Machine-learning estimates, not calculations

- sapphire (Al2O3), first-neighbour pair formed by Sn at a site normally held by Al and P substituting for O: ML-HSE06 binding energy (positive if they attract) (P_O(+1) + Sn_Al(+1) → P_O–Sn_Al(+2)) 0.18 eV
- InGaZnO4 in P2/m, N interstitial directly beside a single Ti atom replacing In, an ordered alloy: surrogate HSE06 (remark: shallow levels aren't counted) thermodynamic charge transition level (+1/0) from the valence band 1.68 eV
- h-BN in P63/mmc, Cu_B-H_i complex: surrogate HSE06 binding energy (positive if they attract) (Cu_B(-1) + H_i(+1) → Cu_B–H_i(0)) 2.78 eV
- bixbyite Y2O3, Be_Y-Zr_Y complex: ML-predicted HSE06 binding energy (positive if they attract) (between neutral defects) 4.4 eV
- zinc-blende InP, I_i carrying total charge -1: ML-estimated r2SCAN migration enthalpy 0.91 eV
- HfZrO4 in Pc, Sc_Hf-Y_Zr pair, an ordered alloy: ML-HSE06 (remark: shallow levels aren't counted) ε(+2/+1) − E_V 0.4 eV
- 2H-WS2, niobium at a tungsten site next to tantalum in place of one tungsten atom: ML-HSE06 binding energy (positive if they attract) (Nb_W(-1) + Ta_W(-1) + h⁺ → Nb_W–Ta_W(-1)) -0.29 eV
- wurtzite ZnO, complex of a Mg_Zn substitution and a Be_i interstitial: ML-predicted HSE06 binding energy (positive if they attract) (Mg_Zn(0) + Be_i(+2) → Mg_Zn–Be_i(+2)) 0.02 eV
- rock-salt MgO, S-on-O substitution with an extra F atom between lattice sites as its nearest neighbour: surrogate HSE06 neutral-state association energy 0.88 eV
- polar orthorhombic HfO2, W_Hf substitutional defect adjacent to Zr on the Hf sublattice: estimated HSE06 (remark: shallow levels aren't counted) transition level for -3/-4 relative to the VBM 5.4 eV
- zinc-blende CdTe in F-43m, single Si atom replacing Cd directly beside substitutional Ca on the Cd site: surrogate HSE06 energy released by the reaction Ca_Cd(0) + Si_Cd(0) → Ca_Cd–Si_Cd(0) 0.21 eV
- Si2N2O in Cmc21, C_N-Sr_Si pair: estimated HSE06 (remark: shallow levels aren't counted) transition level above valence band (-1/-2) 3.27 eV
- 3C-SiC in F-43m, nearest-neighbor pair of a silicon vacancy and molybdenum substituting for silicon: ML-estimated HSE06 association energy for Mo_Si(+1) + v_Si(0) → Mo_Si–v_Si(+1) 1.2 eV
- beta-Si3N4 in P63/m, Cd on Si's site next to La on Si's site: estimated HSE06 (remark: shallow levels aren't counted) transition level for +1/0 relative to the VBM 0.55 eV
- zinc-blende GaAs in F-43m, complex of substitutional Ag on the Ga sublattice and a vacancy on the As site: ML-predicted HSE06 binding energy (positive if they attract) (Fermi level at the conduction band's bottom) 0.52 eV
- β-Ga2O3, interstitial Cl atom next to a single Li interstitial: surrogate HSE06 binding energy of the complex formed via Cl_i(-1) + Li_i(+1) → Cl_i–Li_i(0) 0.9 eV
- SnO in P4/nmm, diffusing Fe interstitials in charge state +1, tetragonal: ML-r2SCAN rate-limiting migration barrier 0.55 eV
- wurtzite AlN, Ga on N's site next to Mn on Al's site: ML-HSE06 (remark: shallow levels aren't counted) (+4/+3) level measured from the valence band maximum 0.41 eV
- bulk 2H-WSe2, Re_W-N_i pair: ML-estimated HSE06 binding energy (positive if they attract) (between neutral defects) 1 eV
- hexagonal La2O3 in P-3m1, F_O substitution next to P on the O site: ML-predicted HSE06 binding energy of the neutral pair 2.62 eV
- wurtzite GaN, lithium substituting for gallium beside hafnium on the gallium site: surrogate HSE06 (remark: shallow levels aren't counted) ε(0/-1) measured down from the conduction band edge 2.47 eV
- bixbyite In2O3 in Ia-3, complex of Te replacing an O atom and Zn substituting for In: estimated HSE06 pair binding energy at total charge +1 1.97 eV
- zinc-blende GaP in F-43m, Nb_Ga-Ta_Ga pair: estimated HSE06 binding energy (positive if they attract) (Nb_Ga(0) + Ta_Ga(+1) → Nb_Ga–Ta_Ga(+1)) 0.35 eV
- cuprite Cu2O, P on O's site next to Ta on Cu's site: ML-predicted HSE06 binding energy of the complex formed via P_O(-1) + Ta_Cu(+2) → P_O–Ta_Cu(+1) 1.59 eV